Machine-learning estimates for materials that may not exist (not calculations):

According to ML-r2SCAN+U, MnTc2Se3O15 [C2/c, No. 15] (300 K) has an isotopically pure lattice thermal conductivity of 1.29 W/(m·K).
According to ML-DFT (r2SCAN), SrYAlTiO6 [Pc, No. 7] (300 K) has an isotopically pure lattice thermal conductivity of 4.6 W/(m·K).
At the ML-DFT (r2SCAN) level, BaV2SF10 [Cmce] (temperature: 300) shows an isotope-pure κph at T = 300 K, averaged over directions (BTE, r2SCAN) of 1.04 W/(m·K).
According to ML-DFT (r2SCAN), Cs4HfSi3As6 [P1, No. 1] (temperature: 300) has an isotope-pure κph at T = 300 K, averaged over directions (BTE, r2SCAN) of 0.40 W/(m·K).
At the ML-DFT (r2SCAN) level, SrGaAsO [P6_3mc, No. 186] (300 K) shows an isotopically pure lattice thermal conductivity of 8.6 W/(m·K).
According to ML-DFT (r2SCAN), NaCdF3 [P1] (at 300 K) has an isotopically pure lattice thermal conductivity of 1.69 W/(m·K).
At the ML-DFT (r2SCAN) level, Dy2W3O12 [C2/c] (at 300 K) shows an isotopically pure lattice thermal conductivity of 1.87 W/(m·K).
At the ML-r2SCAN+U level, Sn3V2O8 [Cmc2_1, No. 36] (300 K) shows an isotopically pure lattice thermal conductivity of 2.01 W/(m·K).
At the ML-r2SCAN+rVV10 level, Sr5GeSb2 [Pnma, No. 62] (300 K) shows an isotopically pure lattice thermal conductivity of 1.04 W/(m·K).
At the ML-r2SCAN+rVV10 level, K4Ag2AsP [Amm2] (temperature: 300) shows an isotope-pure κph at T = 300 K, averaged over directions (BTE, r2SCAN) of 1.21 W/(m·K).
According to ML-DFT (r2SCAN), MgBe3Sn2SbTe6 [P2_1, No. 4] has an isotope-pure κph at T = 300 K, averaged over directions (BTE, r2SCAN) of 3.12 W/(m·K).
According to ML-DFT (r2SCAN), ZnCd7O8 [P3m1, No. 156] (300 K) has an isotopically pure lattice thermal conductivity of 6.2 W/(m·K).
At the ML-DFT (r2SCAN) level, In3As2P [I-4m2, No. 119] (temperature: 300) shows an isotope-pure κph at T = 300 K, averaged over directions (BTE, r2SCAN) of 31.4 W/(m·K).
According to ML-DFT (r2SCAN), Na2SnWO6 [P-3, No. 147] (300 K) has an isotopically pure lattice thermal conductivity of 3.4 W/(m·K).
At the ML-r2SCAN+rVV10 level, Sn2Ge8SeS10 [Imm2, No. 44] (temperature: 300) shows an isotope-pure κph at T = 300 K, averaged over directions (BTE, r2SCAN) of 1.79 W/(m·K).
At the ML-DFT (r2SCAN) level, RbCd(SCN)3 [P21/c] (at 300 K) shows an isotopically pure lattice thermal conductivity of 0.51 W/(m·K).